Estimated by a model fitted to DFT

fcc Co(110) on CoSn(202̄1) by ML-predicted r²SCAN+rVV10 -> interfacial work of separation 3.13 J/m2